At the ML-HSE level, Mg on Ga's site in GaAlSb2 (space group I-42d) (remark: further charges may be stable) shows an E(0/1-) - E$_{VBM}$ of 0.01 eV.